Estimates for ideal, clean interfaces

estimated r²SCAN+rVV10 predicts that Fm-3m ScS(100) on Fm-3m ThGe(100) has a W_sep of 1.12 J/m^2.